ML estimates for known or invented materials (not first-principles results)

With ML-HSE06 hybrid DFT, we obtain for Sn on Sr's site in SrV2O2F8 (C2/m) (remark: further charges may be stable) a (-1/0) CTL above the VBM of 5.08 eV.
With ML-r²SCAN+D3, we obtain for a-Ga6Si2As33Te7Se52 (remark: a learned potential made the glass) an E_form of -0.10 eV per atom.
Calculations on Cr in dilute solid solution in Sb (No. 166) with ML-r²SCAN+rVV10 yield a solution enthalpy referenced to the pure solute element of 1.01 eV.
Calculations on LaCaON (No. 29) with ML-r2SCAN meta-GGA yield a low-frequency dielectric constant of 15.7.
With ML-r2SCAN meta-GGA, we obtain for a-HfSiO4 with a crystalline W3TaC4 overlayer, interfacial oxygen 2 nm⁻² (remark: a learned potential made the glass; this method failed a lab check) an effective work function (EWF) of 5.22 eV.
Calculations on Rb14YCd7Ga7Rh (No. 156) with ML-r2SCAN meta-GGA yield a predicted VBM–CBM gap of 0.00 eV.
Calculations on the Cs3Ba2Th15B25(11-20) surface (No. 147) with ML-r²SCAN+rVV10 yield an electron work function of 2.63 eV.
With ML-r²SCAN, quasi-harmonic to first order, we obtain for ZrSnB8Ir6Rh6 (No. 166) a r²SCAN orientation-averaged coefficient of linear thermal expansion at room temperature of 6.8 ppm/K.
With ML-r²SCAN+rVV10, we obtain for Rb3La2HoS6 (No. 12) an effective mass of electrons of 0.63 m₀.
With ML-r²SCAN+rVV10 with HSE06 band edges, we obtain for the Sr2TiO4(001) (K2NiF4 type)–RuAl(110) interface an electron injection barrier of 0.45 eV.
Calculations on amorphous Se78Ta22 oxide with ML-r2SCAN meta-GGA (remark: a learned potential made the glass) yield a predicted band gap E_g including band-tail states of 3.05 eV.
Calculations on GaCrO3 (No. 15) (at 300 K) with ML-r²SCAN+U yield a κ_L (isotopically pure) of 29.3 W/(m·K).
With ML-r2SCAN meta-GGA, we obtain for Ga in Ru at 600 K a free energy of grain boundary segregation of -0.53 eV.
Calculations on LaInN2 (No. 2) with ML-r2SCAN meta-GGA yield a low-frequency dielectric constant of 28.2.
Calculations on Nb3W2Si3C (No. 193) with ML-r²SCAN+rVV10 yield a shear modulus G of 134 GPa.
Calculations on Ba2AuLuO6 (No. 225) with ML-HSE06 hybrid DFT yield an electronic contribution to the dielectric constant of 5.10.
Calculations on Gd2OSe2 (No. 14) with ML-r2SCAN meta-GGA (remark: without LO-TO splitting) yield a top zone-centre optical mode of 458 1/cm.
With an ML model of a dielectric-dependent hybrid+SOC, we obtain for the LaGaO3–Ca0.5Pb0.5Sn0.5Ti0.5O3 heterointerface, coherently strained to (001)-oriented GdScO3 (remark: this method failed a lab check) a CBM of Ca0.5Pb0.5Sn0.5Ti0.5O3 relative to LaGaO3 of -1.06 eV.
Calculations on MgZr2Ti2Al2Mo (No. 38) with ML-r2SCAN meta-GGA yield a plasma energy of 2.16 eV.
Calculations on Ca5Mg (No. 65) with ML-r2SCAN meta-GGA yield a predicted VBM–CBM gap of 0.00 eV.
Calculations on a-Ge25Sb21Te54 with ML-r²SCAN+D3 (remark: a learned potential made the glass) yield an E_form of 0.03 eV per atom.
With ML-r²SCAN+rVV10 with HSE06 band edges, we obtain for an antimony dopant on a sulfur site (Sb_S) in ordered Hg0.75Mg0.25S (No. 31) (in the growth that favours it most) (remark: further charges may be stable) a defect formation enthalpy with the Fermi energy at midgap of 1.82 eV.
With ML-r²SCAN+rVV10, we obtain for Li2YSe4 (I-42m) a shear modulus G of 20.0 GPa.
Calculations on Zn2In6Sn (P-1) with ML-r²SCAN+rVV10 yield a predicted VBM–CBM gap of 0.00 eV.
Calculations on the (100) surface of MnFe2Pd (I-4m2) with ML-DFT (PBEsol) yield an electron work function of 4.48 eV.
Calculations on K2BiNpO6 (No. 225) with ML-r2SCAN meta-GGA yield an average linear thermal expansivity at room temperature of 12.0 ppm/K.
With ML-r²SCAN+rVV10, we obtain for Pmn21 Cu2ZnSiS4(110) on Pnma BeAl2O4(100) (remark: this method failed a lab check) an interfacial work of separation of 1.00 J/m².
With ML-r2SCAN meta-GGA, we obtain for RbTaS3 (No. 15) an effective mass of electrons of 2.08 m₀.
With ML-HSE06+SOC, we obtain for the GaSb0.3125As0.6875–Ga0.3125Al0.6875P heterointerface, coherently strained to (001)-oriented GaAs (remark: this method failed a lab check) a VBM of GaAs0.6875Sb0.3125 relative to Al0.6875Ga0.3125P of 1.21 eV.
With ML-HSE06+SOC, we obtain for the Mg0.6875Hg0.3125S–Al0.875In0.125P heterointerface, coherently strained to (001)-oriented GaAs (remark: this method failed a lab check) a VBM of Hg0.3125Mg0.6875S relative to In0.125Al0.875P of -0.90 eV.
Calculations on Ca2Ge3O8 (No. 166) with ML-r2SCAN meta-GGA yield an electronic contribution to the dielectric constant of 3.42.
With ML-DFT (PBEsol), we obtain for CaPd3Sb (Imma) a formation energy per atom of -0.61 eV per atom.